BeS4Sr3 (space group R3m), carriers: both | ML-HSE06 with spin-orbit coupling where it matters, averaged at 300 K | mean hole mass in HSE06 1.09 mₑ
amorphous Hf81Si11Ti8 oxide | ML-r2SCAN+rVV10 (remark: a learned potential made the glass) | Young's modulus 137 GPa
Re (0001)/1L-ZrNCl junction | ML-r2SCAN+rVV10 | unrelaxed work of separation 0.45 J/m²
Ca12H9I2N3Pb (space group Cc) | ML-r2SCAN+rVV10 | hole mass 6.0 m_e
CoPuSi2 (space group P2_1/m) | ML-PBEsol with spin–orbit coupling | resistivity at 300 K 99 μΩ cm
C12H32CuAl2N4O4 (space group P-1) | ML-r2SCAN+rVV10 | hole mass 26.0 m_e
Ag2Se4SiSr (space group I222), (100) slab | ML-r2SCAN+D4 | ionization potential 5.11 eV
MgGa2SiP4 (space group I-4) | ML-r2SCAN and r2SCAN+rVV10 | static permittivity 10.8
KMnNaSe3 (space group P-1) | ML-r2SCAN+rVV10 | shear modulus 8.5 GPa
InLaMnO5 (space group Pbam), (010) slab, from the bulk band edges | ML-r2SCAN+U | ionization potential 6.34 eV
AmGeTe (space group P4/nmm), one germanium and one tellurium atom with their lattice sites swapped, charge: 0 | ML-r2SCAN+rVV10 | energy to exchange two nearby atoms 1.35 eV
CsHg (space group P-1) | ML-r2SCAN | resistivity at 300 K 76 μΩ cm
C13Li2Si13 (space group P3m1) | ML-r2SCAN | bulk modulus 194 GPa
NaAlTi3O8 (space group Cm) | ML-HSE06 | electronic permittivity 4.24
Cd5STe4 (space group I-4), temperature: 300 | ML-r2SCAN | mean lattice thermal conductivity with one isotope of each element at 300 K by the Boltzmann equation in r2SCAN 3.8 W/(m K)
CuPt2Si4 (space group R-3m) | ML-PBEsol | resistivity at 300 K 16.0 μΩ cm
amorphous Si66Al34 oxynitride with 22% N | ML-r2SCAN (remark: a learned potential made the glass) | formation energy -2.49 eV/atom
C4MnY2 (space group Ibam) | ML-r2SCAN | predicted band gap 0.00 eV
CoCu5B4O13 (space group P-1) | ML-HSE06 | electronic permittivity 4.57
Nb0.5Ti0.39W0.09Si0.02O2.34 glass | ML-r2SCAN+rVV10 (remark: a learned potential made the glass) | formation energy -2.94 eV/atom
InBr2 homobilayer | ML-r2SCAN+rVV10 (remark: this method failed a lab check) | work of separation 0.185 J/m²
Na2Nb2O7Sr (space group I4/mmm), (001) slab, from the bulk band edges | ML-r2SCAN+rVV10 | ionization potential 4.99 eV
O15SnV9 (space group P-1), (021) slab | ML-r2SCAN+rVV10 | work function 4.12 eV
P63mc CdSe(11-20) on Pnma Ca3AsN(100) | ML-r2SCAN+rVV10 with HSE06 band edges | valence offset (film less substrate) -1.37 eV